Rough figures, taken from calculations and perturbed at random.

For Be in place of Ge or Si at the interface of Ge on Si(001) (1.69×10¹⁴ per cm²), approximate HSE06 gives the energy change on moving the impurity from bulk germanium to the interface as 0.22 eV.
If you need the energy change on moving the impurity from bulk germanium to the interface for Al in place of Ge or Si at the interface of Ge on Si0.25Ge0.75(001) (1.59×10¹⁴ per cm²) (remark: the alloy is an ordered stand-in), approximate r2SCAN gives 0.0 eV.
With exchange and correlation described by approximate r2SCAN, the impurity segregation energy (interface minus bulk GaAs) for Fe_Al or Fe_Ga at the AlAs/GaAs(001) interface (1.56×10¹⁴ atoms/cm²) is about 0.01 eV.
According to approximate HSE06, the impurity segregation energy (interface minus bulk InP) for Be in place of Ga or In at the interface of In0.5Ga0.5As on InP(001) (1.43×10¹⁴ per cm²) equals -0.3 eV.
System: Ga in place of Ge or Si at the interface of Si0.5Ge0.5 on Si(111) (1.95×10¹⁴ per cm²) (remark: the alloy is an ordered stand-in); functional: approximate r2SCAN; energy change on moving the impurity from bulk silicon to the interface: about -0.25 eV.
Turning to S_Ge or S_Si at the Si$_{0.5}$Ge$_{0.5}$/Si(001) interface (0.84×10¹⁴ atoms/cm²) (remark: the alloy is an ordered stand-in), the approximate r2SCAN impurity segregation energy (interface minus bulk Si$_{0.5}$Ge$_{0.5}$) amounts to -0.05 eV.
Estimated impurity segregation energy (interface minus bulk GaN) for B_Al or B_Ga at the AlN/GaN(0001) interface (0.71×10¹⁴ atoms/cm²) (approximate r2SCAN): about 0.0 eV.
What does approximate r2SCAN give for the energy change on moving the impurity from bulk silicon to the interface of the Si$_{0.5}$Ge$_{0.5}$/Si(001) interface containing Cl interstitials (1.69×10¹⁴ atoms/cm²) (remark: the alloy is an ordered stand-in)? about -0.07 eV.
For the impurity segregation energy (interface minus bulk Si$_{0.5}$Ge$_{0.5}$) of Zn_Ge or Zn_Si at the Si$_{0.5}$Ge$_{0.5}$/Si(110) interface (1.19×10¹⁴ atoms/cm²) (remark: the alloy is an ordered stand-in), approximate HSE06 yields 0.10 eV.
For interfacial As-site N in the Al$_{0.25}$Ga$_{0.75}$As/GaAs(001) heterostructure (0.78×10¹⁴ atoms/cm²), we find the approximate r2SCAN impurity segregation energy (interface minus bulk GaAs) to be about -0.41 eV.
The value we adopt for the approximate HSE06 impurity segregation energy (interface minus bulk Si$_{0.5}$Ge$_{0.5}$) of Ga in place of Ge or Si at the interface of Si0.5Ge0.5 on Ge(001) (1.55×10¹⁴ per cm²) (remark: the alloy is an ordered stand-in) is -0.22 eV.
Our approximate r2SCAN estimate of the impurity segregation energy (interface minus bulk GaN) for O in place of N at the interface of Al0.25Ga0.75N on GaN(0001) (2.85×10¹⁴ per cm²) is 0.07 eV.
Estimated impurity segregation energy (interface minus bulk Al$_{0.25}$Ga$_{0.75}$As) for Te in place of As at the interface of Al0.25Ga0.75As on GaAs(001) (1.56×10¹⁴ per cm²) (approximate HSE06): -0.04 eV.
